Approximate values: calculated results with some random noise added.

With the approximate HSE06+SOC functional, the valence band offset (CdS relative to InAs0.25P0.75) for the CdS/InAs0.25P0.75 heterojunction, pseudomorphic on Hg0.1875Cd0.8125S(110) works out to about -1.2 eV.
In the approximate r²SCAN+rVV10 with HSE06 band edges description of a vertical HfS2/MoSTe heterostructure of monolayers (remark: unreliable, as it has next to no gap; this method failed a lab check: barrier for holes), the valence band offset (MoSTe relative to HfS2) is about 1.80 eV.
For a system consisting of C on Si's site next to Ti on Si's site in beta-Si3N4 (P63/m) (remark: some electrons of C_Si–Ti_Si(-4) may be the host's own; C_Si–Ti_Si(-4) may not be converged), the approximate PBE0 binding energy (positive if bound) for C(Si)[2-] + Ti(Si)[2-] ⇌ (C(Si)–Ti(Si))[4-] is about -0.19 eV.
Approximate HSE06 | a defect pair of a Mo atom occupying an In lattice site and a C atom occupying an O lattice site in bixbyite indium oxide (remark: a level of C_O–Mo_In may be missing) | metastable (2+/1+) thermodynamic transition level below the conduction band edge | about 1.21 eV
In the case of a defect pair of a substitutional Sn dopant and a substitutional As dopant in diamond-cubic germanium, the binding energy (positive if bound) for neutral defects from approximate HSE06 is 0.05 eV.
If approximate r²SCAN is used for F as an interstitial at the interface of Si on Si0.75Ge0.25(001) (1.66×10¹⁴ per cm²) (remark: the alloy is an ordered stand-in), the resulting segregation energy from bulk Si is 0.02 eV.
As for a defect pair of a N atom occupying an O lattice site and a Ga atom occupying an Al lattice site in theta-alumina (C2/m), the binding energy (positive if bound) for Ga(Al)[0] + N(O)[0] ⇌ (Ga(Al)–N(O))[0] with approximate HSE06 comes out at about 0.0 eV.
Note that the approximate r²SCAN binding energy (positive if bound) for O(N)[1+] + O(N)[1+] ⇌ (O(N)–O(N))[2+] for a defect pair of an O atom occupying a N lattice site and an O atom occupying a N lattice site in zinc-blende boron nitride is -0.4 eV.
For a defect pair of H in an interstitial position and a Ca atom occupying an Al lattice site in 2H-aluminum nitride, approximate r²SCAN gives the metastable (1-/2-) thermodynamic transition level above the valence band edge as 2.04 eV.
